Machine-learning estimates, not calculations

With surrogate r2SCAN+rVV10, we obtain for Fm-3m TaN(100) on Im-3m Cs(100) an ideal work of separation of 0.44 J/m2.
With surrogate r2SCAN+rVV10, we obtain for CoAl2O4(100) (Fd-3m) with a BaSrTi2O6(110) (I4mm) [perovskite (100)] overlayer an ideal work of separation of 2.31 J/m2.
Calculations on I4/mmm TiAl3(001) on Pm-3m TmTl(111) with surrogate r2SCAN+rVV10 yield an ideal work of separation of 2.27 J/m2.
With surrogate r2SCAN+rVV10, we obtain for MgCu2(100) (Fd-3m) with a Mo3Si(100) (Pm-3n) overlayer an ideal work of separation of 3.8 J/m2.
Calculations on R-3 MgPSe3(0001) on P-3m1 MgO2H2(0001) with surrogate r2SCAN+rVV10 yield an ideal work of separation of 0.23 J/m2.
Calculations on Pt(111) (Fm-3m) with a Rh(110) (Fm-3m) overlayer with surrogate r2SCAN+rVV10 yield an ideal work of separation of 4.19 J/m2.
With surrogate r2SCAN+rVV10, we obtain for MoC(11-20) (P-6m2) with a CuAl2(211) (I4/mcm) overlayer an ideal work of separation of 3.46 J/m2.
Calculations on Ni2In3(01-11) (P-3m1) with an Ir2P(110) (Fm-3m) overlayer with surrogate r2SCAN+rVV10 yield an ideal work of separation of 2.65 J/m2.
Calculations on Ba2Bi2O5(10-1) (P21/c) with a Ni2Si(101) (Pnma) overlayer with surrogate r2SCAN+rVV10 (remark: this method failed a lab check: work of separation) yield an ideal work of separation of 1.2 J/m2.
With surrogate r2SCAN+rVV10, we obtain for I-42m Cu2ZnGeS4(001) on Fm-3m NdN(100) an ideal work of separation of 1.36 J/m2.
Calculations on SrCaSn(100) (Pnma) with an AlN(10-10) (P63mc) overlayer with surrogate r2SCAN+rVV10 yield an ideal work of separation of 1.42 J/m2.
With surrogate r2SCAN+rVV10, we obtain for CaMg2Bi2(0001) (P-3m1) with a NaYS2(0001) (R-3m) overlayer an ideal work of separation of 0.52 J/m2.